# Learned estimates of DFT results (not first-principles results)

Q: What does ML-r2SCAN+rVV10 give for IrO$_{2}$ (110) with a LaPt$_{2}$ (111) overlayer, coincidence cell 2 (remark: this method failed a lab check)?
A: The work of separation is 3.99 J/m².

Task: estimate the ML-r2SCAN+rVV10 result for ZrCl$_{2}$ (0001) with a TaMoN (001) overlayer (remark: this method failed a lab check).
Answer: work of separation 0.48 J/m²

Task: estimate the ML-r2SCAN+rVV10 result for Ca$_{3}$WO$_{6}$ (001) with a Ho$_{2}$O$_{2}$Se (0001) overlayer (remark: this method failed a lab check).
Answer: work of separation 1.57 J/m²

Task: estimate the ML-r2SCAN+rVV10 result for Zr$_{5}$Te$_{4}$ (110) with a Cr$_{2}$AlC (10$\bar{1}$0) overlayer (remark: this method failed a lab check).
Answer: work of separation 1.23 J/m²